According to ML-r2SCAN, RhInS<sub>3</sub> (rhodium indium sulfide) in R-3c, no. 167 has a lattice vibrational free energy at 200 K of 25.1 meV/atom.
At the ML-r2SCAN level, Y3PO3 in C2/m shows a lattice vibrational free energy at 200 K of 38.1 meV/atom.
According to ML-r2SCAN, the Sr-Rh compound SrRh in Cmcm, no. 63 has a lattice vibrational free energy at 200 K of -15.7 meV/atom.
According to ML-r2SCAN, Sn(PO4)F in Pnma has a lattice vibrational free energy at 200 K of 76.3 meV/atom.
According to ML-r2SCAN, Mg<sub>3</sub>Nd<sub>3</sub>Na<sub>3</sub>SiSe<sub>9</sub>O<sub>2</sub> in P3m1, no. 156 has a lattice vibrational free energy at 200 K of 8.8 meV/atom.
According to ML-r²SCAN+rVV10, germanium disulphide (GeS<sub>2</sub>) in Ibam, no. 72 has a lattice vibrational free energy at 200 K of 20.8 meV/atom.
According to ML-r2SCAN, germanium carbide (GeC) in F-43m, no. 216 has a lattice vibrational free energy at 200 K of 80.6 meV/atom.
At the ML-r²SCAN+U level, Li<sub>3</sub>CoSe<sub>3</sub> (lithium cobalt selenide) in P-1, no. 2 shows a lattice vibrational free energy at 200 K of 12.8 meV/atom.
According to ML-r2SCAN, YPt<sub>2</sub>Ge<sub>2</sub> (yttrium platinum germanide) in P-3m1, no. 164 has a lattice vibrational free energy at 200 K of -7.8 meV/atom.
At the ML-r²SCAN+rVV10 level, KZn(C2O4)F in P21/c shows a lattice vibrational free energy at 200 K of 79.2 meV/atom.
At the ML-r²SCAN+rVV10 level, MgSb<sub>2</sub>O<sub>4</sub> in C2/m, no. 12 shows a lattice vibrational free energy at 200 K of 49.1 meV/atom.
At the ML-r²SCAN+U+rVV10 level, scandium trichloride (ScCl<sub>3</sub>) in R3m, no. 160 shows a lattice vibrational free energy at 200 K of 11.1 meV/atom.